To the reader: each result here is what a machine-learned model estimates the named functional would give, not a calculation or measurement. Some random noise has been added.

For one chromium atom in an interstitial position sitting between the zirconium film and the silicon(111) surface (remark: an idealized interface), we find the surrogate r2SCAN energy of segregation (dopant at the optimal interface site minus dopant in the semiconductor) to be about -2.6 eV.
With the surrogate r2SCAN functional, the segregation energy per dopant atom for a single titanium interstitial at the boundary between silicon(001) and a film of La3In (remark: an idealized interface) works out to -1.43 eV.
When the cadmium(0001)-on-alumina(100) (β-gallia type) interface carrying sulfur at an areal density of 6.1 nm^-2 (remark: not checked against measurements) is treated with surrogate r2SCAN, the relaxed work of separation (impurity left on the energetically preferred surface) is 0.1 J m-2.
The relaxed film-substrate work of separation obtained with surrogate r2SCAN for the nickel monoaluminide (110)/N-terminated ε-Fe2N-type ditantalum nitride (-12-11) interface after the addition of phosphorus at a coverage of 3/4 ML (remark: not checked against measurements) is 1.8 J m-2.
The surrogate r2SCAN functional places the interfacial work of separation for nickel monoaluminide (110) in contact with tungsten carbide-type molybdenum monocarbide (10-10) across an interface containing hydrogen at 8.2 atoms per nm² (remark: not checked against measurements) at 0.69 J m-2.
Result for phosphorus substituting for Si at the junction of Zr5Ge3 (Mn5Si3 type) and silicon(110) (remark: an idealized interface), surrogate r2SCAN level, bulk-to-interface transfer energy (dopant energy at the best interface site minus that in the semiconductor): -1.3 eV.
At the surrogate r2SCAN level, the work of separation after relaxation for cobalt(0001) in contact with Al-terminated 211 MAX-type vanadium aluminum carbide (0001) across an interface containing 9.9 atoms of carbon per square nanometre (remark: not checked against measurements) is about 3.02 J m-2.
[surrogate HSE06] The binding energy (positive if they attract) (between neutral defects) for the sulfur–tellurium complex (S_O–Te_O) in rutile TiO2 (No. 136) is about 0.6 eV.
For the boron interstitial at the interface that silicon(111) forms with Er5Si3 (remark: an idealized interface), we find the surrogate r2SCAN segregation energy per dopant atom to be about -4.2 eV.
For a system consisting of one gold atom in an interstitial position at the interface between a-HfO2 and silicon(001) (remark: an idealized interface; a learned potential made the glass), the surrogate r2SCAN interface segregation energy is about -1.3 eV.
The surrogate r2SCAN result for the segregation energy (dopant energy at the best interface site minus that inside the semiconductor) of one tin atom in place of a host Si atom at the interface between a-La0.9Ga0.1O1.5 and SiGe(001) (remark: an idealized interface; a learned potential made the glass) is about 0.2 eV.
Note that the surrogate HSE06 complex binding energy (neutral pair from neutral constituents, positive means attraction) for a complex of iron incorporated on the tin sublattice and sulfur in an interstitial position in α-SnO (P4/nmm) is 1.6 eV.
With exchange and correlation described by surrogate HSE06, the binding energy (positive if they attract) (between neutral defects) for the O interstitial paired with Re incorporated on the B sublattice (O<sub>i</sub>–Re<sub>B</sub>) in zinc blende boron arsenide is 0.36 eV.
Evaluating the best-site segregation energy for an interface between Be5Au and silicon(110) containing the aluminum-on-Si substitution (remark: an idealized interface) with surrogate r2SCAN gives -1.15 eV.
